Within ML-HSE06 + spin-orbit coupling, the Zn0.25Mg0.75S0.5625Se0.4375/ZnTe0.0625Se0.9375 heterojunction grown on Ge(110) (remark: this method failed a lab check) is found to have an electron barrier from the first layer into the second of -0.33 eV.
monoclinic AlVGaPO8 (P2_1/c, #14) was studied in ML-r²SCAN, where its bulk modulus equals 126 GPa.